# Properties predicted by machine learning for known or invented materials

With ML-r²SCAN+U, we obtain for Y2MgCoO6 [P21/c] a hole effective mass of 5 mₑ.
Calculations on 1L-BiOCl in contact with Ru (11-20) with ML-r²SCAN+rVV10 yield an unrelaxed interfacial cleavage energy of 0.9 J/m^2.